Estimated by a model fitted to DFT

| formula | functional | remark | W_sep [J/m2] |
|---|---|---|---|
| Ta(110)/Ca-terminated CaSnO3(010) stack | estimated r2SCAN+rVV10 | this method failed a lab check: a work of adhesion's change between two substrates | 1.9 |
| R-3m Bi2Te3(0001) on R-3m KLaO2(10-14) | estimated r2SCAN+rVV10 | - | 0.4 |
| Sr2ZnN2(001) [I4/mmm]/MgO(100) [Fm-3m] | estimated r2SCAN+rVV10 | - | 0.5 |
| Ir(111)/MoN(10−11) stack | estimated r2SCAN+rVV10 | this method has passed no lab check, and failed one on pairs that react | 4.1 |
| Fm-3m MgS(100) on I4/mmm BaO2(001) | estimated r2SCAN+rVV10 | - | 1 |
| Al(111) [Fm-3m]/Cs2Se3(110) [Cmc21] | estimated r2SCAN+rVV10 | this method failed a lab check: work of separation | 0.7 |
| Co2MnGa(100) [Fm-3m]/BaSnO3(110) [Pm-3m] | estimated r2SCAN+rVV10 | this method failed a lab check: work of separation | 2.6 |
| ZrTe2(0001) [P-3m1]/Pd(110) [Fm-3m] | estimated r2SCAN+rVV10 | - | 1.7 |
| Pt(110) [Fm-3m]/NbIr(101) [P4/mmm] | estimated r2SCAN+rVV10 | - | 4.8 |
| C2/m Sr2Ru3O10(100) on Pm-3m NdHg(110) | estimated r2SCAN+rVV10 | - | 3.7 |
| Pt2Si(101) [I4/mmm]/Hf2Te(001) [C2/m] | estimated r2SCAN+rVV10 | - | 2 |
| TaSi2(0001) [P6422]/CaCd2Sb2(10-11) [P-3m1] | estimated r2SCAN+rVV10 | this method failed a lab check: work of separation | 1.5 |
| NiSi(001) [Pnma]/Nb(110) [Im-3m] | estimated r2SCAN+rVV10 | - | 4 |
| In(001) [I4/mmm]/Sr2Ta2O7(010) [Cmcm] | estimated r2SCAN+rVV10 | this method failed a lab check: work of separation | 0.4 |
| LaPb3(110) [Pm-3m]/GeTe(11-20) [R3m] | estimated r2SCAN+rVV10 | this method failed a lab check: work of separation | 0.9 |
| Cs2PtC2(10-10) [P-3m1]/CaSnO3(001) [Pnma] | estimated r2SCAN+rVV10 | - | 0.6 |
| TiGe2(111) [Fddd]/NdS(100) [Fm-3m] | estimated r2SCAN+rVV10 | - | 1.2 |
| RhTe(10-10) [P63/mmc]/ZrSi2(010) [Cmcm] | estimated r2SCAN+rVV10 | - | 2.1 |
| Pd2Si(10-10) [P-62m]/HfO2(10-1) [P21/c] | estimated r2SCAN+rVV10 | this method failed a lab check: work of separation | 1.8 |
| CoPt(101) [P4/mmm]/NbTe4(110) [P4/mcc] | estimated r2SCAN+rVV10 | - | 1.6 |
| Ni(110) [Fm-3m]/CdS(11-20) [P63mc] | estimated r2SCAN+rVV10 | this method failed a lab check: work of separation | 2 |
| NdTe(100) [Fm-3m]/YP(100) [Fm-3m] | estimated r2SCAN+rVV10 | - | 0.8 |
| Pd4S(001) [P-421c]/Au(111) [Fm-3m] | estimated r2SCAN+rVV10 | - | 2.7 |
| Pmn21 TaIrTe4(001) on F-43m ZnS(111)B | estimated r2SCAN+rVV10 | this method failed a lab check: work of separation | 0.5 |
| Rh(001) on Pt-ended PtCoO2(0001) (delafossite structure) | estimated r2SCAN+rVV10 | this method has passed no lab check, and failed one on pairs that react | 5.5 |
| PtTe(0001) [R-3m]/Ti2AlN(0001) [P63/mmc] | estimated r2SCAN+rVV10 | - | 2.7 |
| Ir2Si(001) [Pnma]/TbHg(100) [Pm-3m] | estimated r2SCAN+rVV10 | - | 4 |
| FeAl6(100) [Cmcm]/ScB2(10-11) [P6/mmm] | estimated r2SCAN+rVV10 | - | 2.6 |
| Fd-3m LaRh2(100) on P6322 Ni3N(0001) | estimated r2SCAN+rVV10 | - | 3.4 |
| Ru7B3(10-10) [P63mc]/GeTe(11-20) [R3m] | estimated r2SCAN+rVV10 | this method failed a lab check: work of separation | 2.4 |
| VN(100) [Fm-3m]/CuSe2(101) [Pnnm] | estimated r2SCAN+rVV10 | - | 1.2 |
| La(001) on YSi(010) (CrB structure) | estimated r2SCAN+rVV10 | this method has passed no lab check, and failed one on pairs that react | 1.7 |